Neither calculated nor measured, every value below is a machine-learned model's estimate of what the named method would find. Some random noise has been added.

For Se substituting for Si at the interface of Hf3Si2 (U3Si2 type) on Si(111) (remark: an idealized interface), we find the surrogate r2SCAN dopant segregation energy (positive if the dopant prefers the semiconductor interior to every interface site) to be about -2.7 eV.
If you need the interface segregation energy for one Zr atom in an interstitial position at the interface of SiGe(001) with an overlayer of Pd2Ge (remark: an idealized interface), surrogate r2SCAN gives -2.46 eV.
Going by surrogate r2SCAN, the segregation energy for the N interstitial at the interface of Si(001) with an overlayer of YIr (remark: an idealized interface) should be about -2.8 eV.
[surrogate r2SCAN] The bulk-to-interface transfer energy (dopant energy at the best interface site minus that in the semiconductor) for the Pt (fcc)/Si(111) interface with one Sc atom in an interstitial position (remark: an idealized interface) is -3.99 eV.
In this work, the bulk-to-interface segregation energy for the Sb_Si substitutional defect at the interface of SiGe(110) with an overlayer of RhGe (remark: an idealized interface) at the surrogate r2SCAN level is about -1.5 eV.
In surrogate r2SCAN, the best-site segregation energy associated with the Cr interstitial at the junction of amorphous Al0.8Y0.2O1.5 and Ge(001) (remark: an idealized interface; a learned potential made the glass) is -2.2 eV.
For the Nb interstitial at the buried interface of Mo2N-covered Ge(001) (remark: an idealized interface), surrogate r2SCAN gives the segregation energy per atom (most stable interface position minus a position inside the semiconductor) as -2.52 eV.
Our surrogate r2SCAN estimate of the solute segregation energy (energy with the dopant at its preferred interface site less that with it in the semiconductor) for a single Pd interstitial placed at the CuSe2-on-Si(001) interface (remark: an idealized interface) is -0.8 eV.
According to surrogate r2SCAN, the energy of segregation (dopant at the optimal interface site minus dopant in the semiconductor) for a substitutional Zn atom at the interface that Si3Ge(001) forms with amorphous Ga2O3 (remark: an idealized interface; a learned potential made the glass) equals -1.23 eV.
If you need the energy of segregation (dopant at the optimal interface site minus dopant in the semiconductor) for interstitial Pt at the buried interface of LaGa2 (relaxed from COD 8101139)-covered Si(001) (remark: an idealized interface), surrogate r2SCAN gives -3.13 eV.
What does surrogate r2SCAN give for the segregation energy per atom (most stable interface position minus a position inside the semiconductor) of the Ga-on-Si substitution at the interface that Si(001) forms with WSi2 (remark: an idealized interface)? -1.1 eV.
Method: surrogate r2SCAN; property: segregation energy (dopant energy at the best interface site minus that inside the semiconductor); structure: an extra Cl atom between lattice sites placed at the BaGe-on-Si(001) interface (remark: an idealized interface); value: -6.6 eV.
For the minimum segregation energy (interface minus semiconductor interior, at the most favourable site) of the vanadium interstitial at the interface of Yb3Ge5 on SiGe(001) (remark: an idealized interface), surrogate r2SCAN yields -1.5 eV.
The dopant segregation energy for the Y3Si5/SiGe(110) heterointerface hosting Te occupying one Si site (remark: an idealized interface), according to surrogate r2SCAN, is -3.6 eV.
The predicted segregation energy (best interface site versus semiconductor bulk, negative values favour pile-up) for a single H interstitial at the interface between Sb (arsenic type) and Si(111) (remark: an idealized interface), using surrogate r2SCAN, is -0.9 eV.
